Calculated results with some random noise added

## diamond cubic Si, one B atom in place of a host Si atom in the first coordination shell of the N-on-Si substitution
approximate HSE06 results
transition level above valence band (0/-1): 0.92 eV

## quartz (SiO2) (P3221), C_O substitution paired with a H atom at an interstitial site
approximate HSE06 results
remark: the host may rearrange around C_O–H_i(-3); C_O–H_i(-3) may not be converged; at or just beyond a band edge in HSE06
transition level above valence band (-1/-3): 8.2 eV

## zinc-blende SiGe, phosphorus in place of one silicon atom next to the silicon vacancy, an ordered alloy
approximate HSE06 results
remark: P_Si–v_Si(-1) can rearrange into a lower defect; P_Si–v_Si can rearrange into a lower defect
0/-1 level relative to the VBM: 0.45 eV

## HfZrO4 (Pc), Sc occupying one Hf site adjacent to interstitial H, an ordered alloy
approximate HSE06 results
transition level for +1/0 relative to the VBM: 0.4 eV

## monoclinic HfO2, nearest-neighbor pair of strontium on the hafnium site and niobium replacing a hafnium atom
approximate HSE06 results
energy of the -1/-2 transition above the valence band top: 4.86 eV

## 4H-SiC, O on the C sublattice as a nearest neighbour of the B_C substitutional defect
approximate HSE06 results
energy of the +1/0 transition above the valence band top: 2.73 eV

## corundum (Al2O3), C occupying one Al site directly beside one C atom in place of a host O atom
approximate HSE06 results
remark: the host may rearrange around C_Al–C_O(+4); a level of C_Al–C_O may be missing
transition level for +4/+3 relative to the VBM: 1.25 eV

## GaSb-I, Ga vacancy
approximate HSE06 results
ε(-2/-3) above the valence band maximum: 0.39 eV

## cubic diamond (C), Ge on C's site next to O on C's site
approximate HSE06 results
transition level above valence band (+1/0): 1.8 eV

## m-ZrO2, Ca substituting for Zr paired with Sc at a Zr site
approximate HSE06 results
remark: the host may rearrange around Ca_Zr–Sc_Zr(0); the host may rearrange around Ca_Zr–Sc_Zr(-1)
E(0/-1) − E_VBM: 0.67 eV

## wurtzite BeO, F on O's site next to interstitial H
approximate HSE06 results
transition level above valence band (0/-2): 8.79 eV

## zinc-blende GaAs, Si on As's site next to Si on As's site
approximate HSE06 results
-1/-2 ionization level above the VBM: -0.35 eV

## wurtzite AlN, complex of C substituting for N and Mg at an Al site
approximate HSE06 results
remark: C_N–Mg_Al(+5) can rearrange into a lower defect; C_N–Mg_Al(+5) may not be converged; C_N–Mg_Al(+4) can rearrange into a lower defect; C_N–Mg_Al(+4) may not be converged
+5/+4 charge-state transition energy above the VBM: -0.07 eV

## ZrSiO4 (I41/amd), F on the O sublattice next to the F_O substitutional defect
approximate HSE06 results
remark: the host may rearrange around F_O–F_O(-1)
ε(-1/-2) referenced to the valence band edge: 5.88 eV

## hexagonal La2O3, germanium replacing a lanthanum atom paired with germanium substituting for lanthanum
approximate HSE06 results
location of ε(0/-2) above the valence band edge: 3.43 eV

## bulk 2H-MoS2, fluorine at a sulfur site paired with a vacant sulfur site
approximate HSE06 results
remark: F_S–v_S(+1) has its parts in two layers
transition level for +1/0 relative to the VBM: 0.15 eV